# Machine-learning estimates for materials that may not exist

1. Ni(IO3)2 (Pa-3): ML-r2SCAN+U modulus of rigidity (G) 25.7 GPa
2. Ba2Na3La2Te2As3 (P-1, #2), neutral V_Te defect, Te-rich: ML-r2SCAN+rVV10 formation enthalpy 4.44 eV